Machine-learning estimates, not calculations

Formula, Space group, System, Functional, Result
InP, F-43m, "Y in interstitial configuration with charge +3, zinc-blende", ML-r2SCAN, diffusion barrier 1.53 eV
wurtzite ZnO, -, interstitial B atom carrying total charge -1, estimated r2SCAN, migration barrier 1.33 eV
zinc-blende BAs, -, interstitial Hf atom in charge state 0, ML-estimated r2SCAN, migration barrier 1.96 eV
wurtzite BeO, -, +1 state of Ta_Be with a neighbouring V_Be, surrogate r2SCAN, energy barrier for diffusion (excluding formation) 2.72 eV
WSe2, P63/mmc, "interstitial S diffusion, bulk 2H, charge +2", ML-predicted HSE06, hopping barrier for long-range diffusion 1.22 eV
CdTe, F-43m, "Sn in interstitial configuration in the +1 charge state, zinc-blende", surrogate r2SCAN, diffusion barrier 0.81 eV
GaP, F-43m, "Ta interstitial, q = +4, zinc-blende", estimated r2SCAN, diffusion barrier 2.14 eV
Al2O3, -, "C_Al–V_Al pair with charge -2, corundum", ML-estimated r2SCAN, rate-limiting migration barrier 2.78 eV
GaAs, F-43m, "S(As) diffusing via V(As) carrying total charge 0, zinc-blende", surrogate r2SCAN, migration barrier 2.56 eV
AlN, P63mc, "C interstitial, q = 0, wurtzite", surrogate r2SCAN, migration barrier 2.07 eV
bixbyite Y2O3, -, +2 state of Sr interstitial, surrogate HSE06, migration barrier 1.74 eV
TiO2, -, "Mo(i)(+3), rutile", surrogate r2SCAN, kinetic barrier to long-range diffusion 1.77 eV
4H-SiC, -, "substitutional Cd on the Si sublattice diffusing with a Si vacancy, q = +2", surrogate r2SCAN, energy barrier for diffusion (excluding formation) 4.07 eV
ZrO2, P42/nmc, "Zr-site B with an adjacent Zr vacancy carrying total charge -5, tetragonal", ML-r2SCAN, migration barrier 2.29 eV
SnO2, -, "Mo on Sn moving with a neighbouring V_Sn carrying total charge -2, rutile", surrogate HSE06, migration energy 3.86 eV
TaN, -, "Na_Ta with a neighbouring V_Ta, WC-type", surrogate r2SCAN, migration barrier 3.49 eV